Estimated by a model fitted to DFT

[ML-estimated HSE06] α-Al2O3, single Ta atom replacing Al directly beside a single Lu atom replacing Al (remark: shallow levels aren't counted): +1/0 thermodynamic level (from VBM) = 5.65 eV
[ML-HSE06] monoclinic HfO2, extra, interstitial copper atom next to an extra, interstitial lithium atom (remark: shallow levels aren't counted): energy of the 0/-2 transition above the valence band top = 5.6 eV
[estimated HSE06] rock-salt MgO, S at a site normally held by O in the first coordination shell of Fe at an interstitial site (remark: shallow levels aren't counted): transition level above valence band (+3/+2) = 1.45 eV
[ML-estimated HSE06] beta-Ga2O3 (C2/m), C on O's site next to I on O's site (remark: shallow levels aren't counted): +1/-1 charge-state transition energy above the VBM = 3.44 eV
[ML-HSE06] wurtzite GaN, Fe occupying one Ga site and I substituting for N side by side (remark: shallow levels aren't counted): thermodynamic +2/+1 level above the valence band = 1.32 eV
[ML-HSE06] cubic In2O3, As_In-Ga_O pair (remark: shallow levels aren't counted): transition level for +7/+5 relative to the VBM = 0.62 eV
[surrogate HSE06] zinc-blende SiGe (F-43m), single Sn atom replacing Ge and the F_Si substitutional defect side by side, an ordered alloy (remark: shallow levels aren't counted): thermodynamic charge transition level (+1/0) from the valence band = 0.68 eV
[ML-HSE06] Si, complex formed by an indium substitutional and a vanadium interstitial (remark: shallow levels aren't counted): (+/0) donor level above the valence band = 0.85 eV
[ML-estimated HSE06] wurtzite ZnO (P63mc), complex of a silicon atom occupying a zinc site and a Fe_i interstitial (remark: shallow levels aren't counted): energy of the +3/+2 transition above the valence band top = 1.55 eV
[ML-estimated HSE06] monoclinic ZrO2 (P21/c), substitutional S on the O site with the Cl-on-O substitution as its nearest neighbour (remark: shallow levels aren't counted): +7/+5 level relative to the VBM = 0.83 eV
[surrogate HSE] 3C-SiC (F-43m), Ni on Si's site next to vanadium (V, which isn't a vacancy) on Si's site (remark: shallow levels aren't counted): E(0/-1) - E_VBM = 1.25 eV
[ML-HSE06] β-Si3N4 (P63/m), Ti on Si's site next to interstitial Be (remark: shallow levels aren't counted): transition level for 0/-1 relative to the VBM = 4.51 eV
[ML-estimated HSE06] alpha-quartz SiO2, first-neighbour pair formed by an extra H atom between lattice sites and the O monovacancy (remark: shallow levels aren't counted): (+3/+1) level measured from the valence band maximum = 1.3 eV
[ML-predicted HSE06] Hf0.5Zr0.5O2 in hafnia's polar orthorhombic form, with Hf and Zr in alternate (001) planes, complex of beryllium replacing a hafnium atom and substitutional antimony on the zirconium sublattice (remark: shallow levels aren't counted): transition level above valence band (+1/-1) = 1.15 eV
[ML-predicted HSE06] zinc-blende GaAs, Na substituting for Ga and O substituting for As on neighbouring sites (remark: shallow levels aren't counted): (0/-1) level measured from the valence band maximum = 0.08 eV
[ML-estimated HSE06] Si2N2O (Cmc21), F_O-Cu_i pair (remark: shallow levels aren't counted): thermodynamic +2/0 level above the valence band = 2.54 eV